cubic Mg2Ge (dimagnesium germanide) (Fm-3m, cubic), As atom occupying a Ge lattice site by ML-r2SCAN with HSE06 band edges (remark: further charges may be stable) → (0/+) CTL above the VBM 0.5 eV
AlSe (C2/m), Cl on Se's site by ML-HSE06 (remark: further charges may be stable) → (0/+) CTL above the VBM 1.7 eV
rhombohedral ordered Ge0.125Si0.875 (R3m, rhombohedral), C atom occupying a Ge lattice site by ML-DD-RSH-CAM (remark: further charges may be stable) → (0/+) CTL above the VBM 0.0 eV
trigonal CuAlP2Se6 (P-31c, trigonal), Te atom occupying a Se lattice site by ML-r2SCAN+rVV10 with HSE06 band edges (remark: further charges may be stable) → (0/+) CTL above the VBM 0.2 eV
triclinic In4Pb3O12 (P1, triclinic), Cr atom occupying a Pb lattice site by ML-HSE06 (remark: further charges may be stable) → (0/+) CTL above the VBM 1.1 eV
triclinic Hf2Mn2ZnS7 (P-1, triclinic), Nb atom occupying a Hf lattice site by ML-r2SCAN+rVV10 with HSE06 band edges (remark: further charges may be stable) → (0/+) CTL above the VBM 1.1 eV
monoclinic BaZnIN (P21/c, monoclinic), Cr atom occupying a Zn lattice site by ML-HSE06 (remark: further charges may be stable) → (0/+) CTL above the VBM 1.6 eV
triclinic SnTe8Se7O32 (P1, triclinic), Te-on-Se antisite defect by ML-r2SCAN with HSE06 band edges (remark: further charges may be stable) → (0/+) CTL above the VBM 1.0 eV
Zn2SnSe4 (I-4), Mn on Sn's site by ML-DD-RSH-CAM (remark: further charges may be stable) → (0/+) CTL above the VBM 0.1 eV
monoclinic Ca2V2O7 (calcium pyrovanadate) (C2/c, monoclinic), O self-interstitial by ML-r2SCAN with HSE06 band edges (remark: further charges may be stable) → (0/+) CTL above the VBM 1.5 eV
BaBi2O4 (C2/m), Pb on Bi's site by ML-HSE06 (remark: further charges may be stable) → (0/+) CTL above the VBM 0.9 eV
orthorhombic AuAlTe2 (Ibam, orthorhombic), Pr atom occupying an Al lattice site by ML-r2SCAN+rVV10 with HSE06 band edges (remark: further charges may be stable; 4f levels left out) → (0/+) CTL above the VBM 0.0 eV
monoclinic LiCu5P2S8 (Pm, monoclinic), Li vacancy by ML-r2SCAN with HSE06 band edges (remark: further charges may be stable) → (0/+) CTL above the VBM 0.0 eV
Be3MgO4 (I-42m), O vacancy by ML-DD-RSH-CAM (remark: further charges may be stable) → (0/+) CTL above the VBM 5.6 eV
cubic Sn3N4 (tin(IV) nitride) (Fd-3m, cubic), Nb atom occupying a Sn lattice site by ML-DD-RSH-CAM (remark: further charges may be stable) → (0/+) CTL above the VBM 1.6 eV
IrP2 (P21/c), S on P's site by ML-HSE06 (remark: further charges may be stable) → (0/+) CTL above the VBM 1.1 eV